Estimates from a network trained on simulations (not simulated directly):

## AlCdSbSe [No. 113], selenium-on-aluminum antisite defect, in the growth that favours it most
ML-r2SCAN+rVV10 with HSE06 band edges results
remark: further charges may be stable
defect formation energy at mid-gap: 2.97 eV

## YLa3O6 [P21/m], La on Y's site, in the growth that favours it most
ML-r2SCAN with HSE06 band edges results
remark: further charges may be stable
defect formation energy at mid-gap: 0.17 eV

## Al2MgO32Si7Zn14 [No. 8], silicon vacancy defect, in the growth that favours it most
ML-r2SCAN with HSE06 band edges results
remark: further charges may be stable
defect formation energy at mid-gap: 6.86 eV

## AsBaFMg [No. 129], selenium atom occupying a fluorine lattice site, in the growth that favours it most
ML-r2SCAN with HSE06 band edges results
remark: further charges may be stable
defect formation energy at mid-gap: 2.48 eV

## Cd4SeTe3 [No. 160], manganese atom occupying a cadmium lattice site, in the growth that favours it most
ML-r2SCAN+rVV10 with HSE06 band edges results
remark: further charges may be stable
defect formation energy at mid-gap: 0.03 eV

## AgCuAl2O4 [P-6m2], Cl on O's site, in the growth that favours it most
ML-r2SCAN with HSE06 band edges results
remark: further charges may be stable
defect formation energy at mid-gap: 4.07 eV

## AsSi [No. 12], oxygen atom occupying an arsenic lattice site, in the growth that favours it most
ML-r2SCAN+rVV10 with HSE06 band edges results
remark: further charges may be stable
defect formation energy at mid-gap: 2.59 eV

## Ba3NSb [No. 194], hydrogen interstitial, in the growth that favours it most
ML-r2SCAN+rVV10 with HSE06 band edges results
remark: further charges may be stable
defect formation energy at mid-gap: 0.29 eV

## Cu4HfTe4 [No. 121], fluorine atom occupying a tellurium lattice site, in the growth that favours it most
ML-r2SCAN with HSE06 band edges results
remark: further charges may be stable
defect formation energy at mid-gap: 2.63 eV

## BaCdMgSb2 [No. 62], selenium atom occupying an antimony lattice site, in the growth that favours it most
ML-r2SCAN with HSE06 band edges results
remark: further charges may be stable
defect formation energy at mid-gap: 1.08 eV

## MgBaTe2 [P-4m2], Te on Mg's site, in the growth that favours it most
ML-r2SCAN+rVV10 with HSE06 band edges results
remark: further charges may be stable
defect formation energy at mid-gap: 1.32 eV

## Li2TaAsO6 [R3], Li on Ta's site
an ML model of the study of a defect (r2SCAN, against HSE06's band edges) results
remark: further charges may be stable
E_form (mid-gap Fermi level, growth conditions favoring the defect): 3.65 eV